Machine-learning estimates for materials that may not exist (not first-principles results).

crystal, symmetry, system, functional, remark, result
RuNiBi₂O₆, Pccn, -, ML-r2SCAN meta-GGA, -, modulus of rigidity (G) 59 GPa
Cu, Fm-3m, dilute Au solute, ML-r2SCAN meta-GGA, -, solution energy relative to the elemental solute 0.1 eV
Y2IrPtAl4, Amm2, -, ML-r2SCAN meta-GGA, -, plasma frequency ω_p 4.0 eV
ScGdO₃, Pnma, -, "ML-r2SCAN, quasi-harmonic to first order", -, direction-averaged linear expansion coefficient α_L(300 K) computed with the r2SCAN functional 7 ×10⁻⁶ K⁻¹
amorphous Ge₃₆Ga₉S₁₇Te₃₈, -, -, ML-HSE06 hybrid DFT, a learned potential made the glass, estimated bandgap without tail states 1.5 eV
ZnSiO3, C2/c, P on Si's site, ML-r2SCAN with HSE06 band edges, further charges may be stable, (+/0) level relative to the valence band maximum 5.2 eV
FeSe₂(101) on tetragonal BaTiO₃(100), -, -, ML-r2SCAN+rVV10, this method failed a lab check, work of interfacial separation 0.6 J/m^2
Ir(001) in contact with SrF₂(110) (fluorite structure), -, -, ML-r2SCAN+rVV10 with HSE06 band edges, -, n-type SBH 4.5 eV
Co, P6₃/mmc, Mn in dilute solid solution, ML-r2SCAN meta-GGA, -, solution energy relative to the elemental solute 0.2 eV
Cs₂SnCl₆(110)/BaSnO₃(100) junction, -, -, ML-r2SCAN+rVV10 with HSE06 band edges, -, valence-band offset (film minus the substrate) -1.7 eV
amorphous Ta78B13Pd9, -, -, ML-r2SCAN meta-GGA, a learned potential made the glass; the modulus is about 15% above a fully relaxed glass's, Young modulus 162 GPa
IrCoZr, Cmcm, "neutral V_Co, under cobalt-rich conditions", ML-r2SCAN meta-GGA, -, E_f 1.4 eV